1. barium triselenide (BaSe3) [P-42_1m, #113], phosphorus-for-selenium substitution (P_Se): ML-HSE (remark: further charges may be stable) (0/−) level relative to the valence band maximum 0.9 eV
2. amorphous Zr95Ca5 oxynitride with 18% N: ML-r2SCAN with HSE06's shift (remark: a learned potential made the glass; this method failed a lab check) estimated Tauc gap 3.7 eV
3. barium calcium tin germanide Ba3CaSnGe [Ibam, #72]: ML-r²SCAN modulus of rigidity 15 GPa
4. TbTaO4 [C2/c], W on Ta's site: ML-HSE (remark: further charges may be stable; 4f levels left out) (+/0) level relative to the valence band maximum 3.8 eV